Estimated by a model fitted to DFT

ZrO2 in P42/nmc, vanadium migration by the interstitial mechanism, tetragonal, charge 0 / ML-estimated r2SCAN / migration barrier: 1.99 eV
ZnTe in F-43m, migration of the zirconium interstitial, zinc-blende, charge state +4 / ML-estimated HSE06 / migration barrier: 1.77 eV
wurtzite GaN in P6_3mc, C_Ga–P_Ga center / ML-predicted HSE06 / binding energy (positive if they attract) (C_Ga(+1) + P_Ga(+2) → C_Ga–P_Ga(+3)): 0.07 eV
cubic Sc2O3 in Ia-3, Ga on Sc's site next to interstitial Cu / surrogate HSE06 / binding energy (positive if they attract) (Fermi level at the conduction band's bottom): 0.27 eV